Properties predicted by machine learning for possibly hypothetical materials (not first-principles results).

1. Bi$_3$Ga$_3$Mo$_2$Se$_{13}$ (0001) (P312): ML-r2SCAN+rVV10 ionization energy 5.20 eV